These calculated values have been blurred a little, so none is exact

{"formula": "m-HfO₂", "case": "Y_Hf-Y_Hf associate", "xc": "approximate HSE06", "binding energy (positive if they attract) (Y_Hf(-1) + Y_Hf(0) → Y_Hf–Y_Hf(-1)) [eV]": -0.14}